Rough figures, taken from calculations and perturbed at random.

The approximate HSE06 prediction for the interfacial segregation energy relative to bulk GaAs of F as an interstitial at the interface of GaAs on Ge(001) (1.55×10¹⁴ per cm²) is about -0.3 eV.
For the Bi-on-N substitutional defect at the interface of In<sub>0.25</sub>Ga<sub>0.75</sub>N on (0001)-oriented GaN (at a coverage of 2.85 × 10¹⁴ atoms cm⁻²), approximate r2SCAN gives the interfacial segregation energy relative to bulk In<sub>0.25</sub>Ga<sub>0.75</sub>N as about -0.03 eV.
We report the approximate HSE06 interfacial segregation energy relative to bulk Si<sub>0.5</sub>Ge<sub>0.5</sub> for In in place of Ge or Si at the interface of Si0.5Ge0.5 on Ge(001) (1.55×10¹⁴ per cm²) (remark: the alloy is an ordered stand-in) as about -0.2 eV.
Approximate r2SCAN interfacial segregation energy relative to bulk In<sub>0.25</sub>Ga<sub>0.75</sub>N for Sn_Ga or Sn_In at the In<sub>0.25</sub>Ga<sub>0.75</sub>N/GaN(0001) interface (at a coverage of 0.95 × 10¹⁴ atoms cm⁻²): -0.08 eV.
Density functional theory with approximate r2SCAN puts the energy change on moving the impurity from bulk germanium to the interface for the GaAs/Ge(001) heterojunction with N replacing an interfacial Ge atom (at a coverage of 0.78 × 10¹⁴ atoms cm⁻²) at about -0.5 eV.
For a system consisting of Pb_Ge or Pb_Si at the Si<sub>0.75</sub>Ge<sub>0.25</sub>/Si(110) interface (at a coverage of 0.6 × 10¹⁴ atoms cm⁻²) (remark: the alloy is an ordered stand-in), the approximate r2SCAN energy change on moving the impurity from bulk silicon to the interface is about -0.06 eV.
The predicted interfacial segregation energy relative to bulk Si<sub>0.5</sub>Ge<sub>0.5</sub> for Cl in an interfacial interstitial site of the Si<sub>0.5</sub>Ge<sub>0.5</sub>/Si(110) heterostructure (at a coverage of 0.6 × 10¹⁴ atoms cm⁻²) (remark: the alloy is an ordered stand-in), using approximate r2SCAN, is about 0.1 eV.
The interfacial segregation energy relative to bulk InP that approximate HSE06 assigns to Mg_Ga or Mg_In at the In<sub>0.5</sub>Ga<sub>0.5</sub>As/InP(001) interface (at a coverage of 1.43 × 10¹⁴ atoms cm⁻²) is about -0.14 eV.
The approximate r2SCAN result for the energy change on moving the impurity from bulk silicon to the interface of Te_Ge or Te_Si at the Si<sub>0.5</sub>Ge<sub>0.5</sub>/Si(001) interface (at a coverage of 0.84 × 10¹⁴ atoms cm⁻²) (remark: the alloy is an ordered stand-in) is about -0.04 eV.
If you need the interfacial segregation energy relative to bulk Si<sub>0.5</sub>Ge<sub>0.5</sub> for Cu as an interstitial at the interface of Si0.5Ge0.5 on Si(111) (1.95×10¹⁴ per cm²) (remark: another sort of site lies lower; the alloy is an ordered stand-in), approximate HSE06 gives about -0.3 eV.
For the interfacial segregation energy relative to bulk GaN for the P-on-N substitutional defect at the interface of AlN on (0001)-oriented GaN (at a coverage of 2.85 × 10¹⁴ atoms cm⁻²), the approximate r2SCAN value is 0.03 eV.
In the case of the GaAs/Ge(110) heterojunction with Te replacing an interfacial Ge atom (at a coverage of 1.46 × 10¹⁴ atoms cm⁻²), the energy change on moving the impurity from bulk germanium to the interface from approximate HSE06 is about -0.4 eV.
